A fitted model's guesses for real and hypothetical materials (not simulated directly):

formula  symmetry  system  theory  remark  result
CaS(100) [Fm-3m] on CdTe(110) [F-43m]  -  -  ML-r²SCAN+rVV10 with HSE06 band edges  -  valence band discontinuity ΔE_v (positive if higher in the film) -0.82 eV
amorphous Ge12Te55Se33  -  -  ML-r²SCAN+rVV10  a learned potential made the glass  Young modulus 17.2 GPa
RaLa2O4  R-3m  (11-20) surface  ML-r²SCAN+rVV10  -  surface formation energy 0.97 J m⁻²
Yb2Ni12As7  P-6, no. 174  -  ML-DFT (r2SCAN)  -  plasma energy 2.00 eV